Estimates, from a fitted model

ML-estimated average volume per atom [Å³]:
Fe3 Li8 is 16.59
Ba3Ta2NiO5.4S3.6 is 17.49
Al1 Cs1 H4 is 19.84
B1 O3 P1 is 12.97
Cs1 F12 Li1 N4 Se3 is 15.68
F5 K3 O2 W1 [I4_1/a] is 16.66
As4 S8 Sc1 is 22.8
I3 Mg1 Na1 O9 is 14.92
Ba1 Se4 Sm2 is 29.1
CaMg0.3Zn0.7AsO4F is 12.20
Ir3Y7 [P63mc] is 25.5
Pd3 Ru1 is 14.37
Sb2 Se9 V3 is 22.9
H2 O7 S2 Sr2 is 12.88
Cr6 Eu2 H36 O42 Se1 is 10.30
Mn2C5MoH5 is 9.43
Rb0.02In0.98Se is 28.8
Cl3 H4 N1 Sn1 [Pnma] is 16.78
Ho2 La2 Na2 O10 Te1 is 14.02
Cl2 H8 Hg6 O9 Tb1 is 13.80
B1 Cl6 Tl1 is 28.0
Na0.92Li0.08NbCl6 is 26.1
Hf1 Nd1 Te3 is 28.7
K3Sr4Ca3As5O13 is 17.17
Ca11Si0.01C1.99N10 is 16.27
Er3W4Br5O10 is 19.12
Na4 O5 Zn2 is 13.04
CdBH7C3Cl2O2 is 12.24
Bi1 Cd1 I1 Te2 is 33.6
Cd1 Cl2 H12 O14 is 9.88
Bi4 Ca2 Cd1 S9 is 24.5
Ag2NaSbS4 is 24.2